Estimated by a model fitted to DFT

hexagonal K3P(10-10) deposited on trigonal TiS2(0001) | ML-estimated r2SCAN+rVV10 | work of separation per unit area 0.79 J m⁻²
C-terminated Ti3AlC(111) covered by Ir(001) | ML-estimated r2SCAN+rVV10 (remark: this method has passed no lab check, and failed one on pairs that react) | interface separation energy 5.69 J m⁻²
oP10-CrB4(001) deposited on hexagonal Ti2InN(0001) | ML-estimated r2SCAN+rVV10 | work of separation per unit area 5.33 J m⁻²
Im-3m Nb(110) on Pnnm NiSb2(010) | ML-estimated r2SCAN+rVV10 | work of separation per unit area 2.48 J m⁻²
tetragonal Nb5Te4(110) deposited on hexagonal TiB2(10-11) | ML-estimated r2SCAN+rVV10 | work of separation per unit area 1.52 J m⁻²
Pnnm FeSe2(010) on P-3m1 CaMg2Sb2(10-11) | ML-estimated r2SCAN+rVV10 | work of separation per unit area 0.51 J m⁻²
R-3m PtTe(0001) on I4/mmm Pr2O2Te(101) | ML-estimated r2SCAN+rVV10 (remark: this method failed a lab check: work of separation) | work of separation per unit area 0.59 J m⁻²
P63/mmc Tc(0001) on Fm-3m HfB12(110) | ML-estimated r2SCAN+rVV10 | work of separation per unit area 5.64 J m⁻²
cubic SrTl(111) deposited on monoclinic TaSb2(10-1) | ML-estimated r2SCAN+rVV10 | work of separation per unit area 1.53 J m⁻²
β′-NbRu(111) deposited on cubic CdTe(110) | ML-estimated r2SCAN+rVV10 (remark: this method failed a lab check: work of separation) | work of separation per unit area 2.03 J m⁻²
hexagonal FeSn(0001) deposited on hexagonal ZrB2(11-20) | ML-estimated r2SCAN+rVV10 | work of separation per unit area 4.01 J m⁻²
P63/mmc Pm(0001) on P-6m2 MoC(10-11) | ML-estimated r2SCAN+rVV10 | work of separation per unit area 3.24 J m⁻²
Fm-3m ZrN(100) on I4/mmm ZrAl3(101) | ML-estimated r2SCAN+rVV10 | work of separation per unit area 2.18 J m⁻²
P4/mbm Hf3Si2(110) on P6/mmm BaAg5(11-21) | ML-estimated r2SCAN+rVV10 | work of separation per unit area 2.49 J m⁻²
P63/mmc Be(0001) on Fm-3m KBr(110) | ML-estimated r2SCAN+rVV10 (remark: this method failed a lab check: work of separation) | work of separation per unit area 0.31 J m⁻²
orthorhombic CaTiO3(010) deposited on orthorhombic LaCrO3(001) | ML-estimated r2SCAN+rVV10 | work of separation per unit area 1.43 J m⁻²